These calculated values have been blurred a little, so none is exact

Within approximate hybrid DFT (HSE06), the Y-La pair (Y_Hf–La_Hf) in o-hafnia (Pca2_1) is found to have a pairing energy for (La_Hf–Y_Hf)^{2-} from La_Hf^{1-} + Y_Hf^{1-} (> 0 is attractive) of 0.18 eV.